Crystal & Functional & Remark & n-type Schottky barrier height [eV] \\
\hline
PtSi(011) on an AgAlSe$_2$(101) substrate, coincidence cell 4 & ML-r2SCAN+rVV10 with HSE06 band edges & this method failed a lab check & 0.95 \\
P4/mmm TaRu(111) on Fd-3m C(111) & ML-r2SCAN+rVV10 with HSE06 band edges & this method failed a lab check & 4.20 \\
Pt(110) on a Lu$_2$Si$_2$O$_7$(010) substrate, coincidence cell 3 & ML-r2SCAN+rVV10 with HSE06 band edges & this method failed a lab check & 3.57 \\
YMg(110) on an AlSb(110) substrate & ML-r2SCAN+rVV10 with HSE06 band edges & this method failed a lab check & 0.78 \\
Imm2 Cu2SnTe3(010) on I41/amd ZrSiO4(100) & ML-r2SCAN+rVV10 with HSE06 band edges & this method failed a lab check & 2.21 \\
Pm-3m PrCd(110) on Pnma GeSe(100) & ML-r2SCAN+rVV10 with HSE06 band edges & this method failed a lab check; 4f levels left out & 0.37 \\
Cu(110) on a Si$_3$Ge(112) [diamond structure (110)] substrate & ML-r2SCAN+rVV10 with HSE06 band edges & this method failed a lab check & 0.51 \\
Pm-3m AuZn(111) on P4mm BaTiO3(100) & ML-r2SCAN+rVV10 with HSE06 band edges & this method failed a lab check & 0.06 \\